Approximate values from a learned model for known or invented materials (not first-principles results):

Calculations on the (012) surface of Tl2Rh5O10 (space group P21/m) with ML-DFT-r2SCAN yield an E_vac − EF of 4.90 eV. Calculations on the (111) facet of LaY2Pu3Fe2Bi2 (space group #123) with ML-r²SCAN+rVV10 yield an E_vac − EF of 3.23 eV.